# Predictions of a model fitted to DFT

formula & space group & system & method & remark & result \\
\hline
glassy Ge–Te–Se (34 at.% Ge, 41 at.% Te and 25 at.% Se) & - & - & ML-r2SCAN with HSE06's shift & a learned potential made the glass; this method failed a lab check & predicted optical gap E$_{opt}$ from Tauc extrapolation 0.72 eV \\
CdSn$_2$F$_6$ & P$\bar{1}$ & - & ML-r2SCAN+rVV10 & - & predicted band gap 3.30 eV \\
Mg$_3$Zn$_2$In$_5$As$_5$Se$_5$ & P$\bar{1}$ & Sn$_{In}$ center & ML-DD-RSH-CAM & further charges may be stable & (+1/0) defect level above the top of the valence band 1.37 eV \\
Sr$_2$LaTaN$_4$ & Cc & - & ML-r2SCAN & - & m$_e$* 0.89 m₀ \\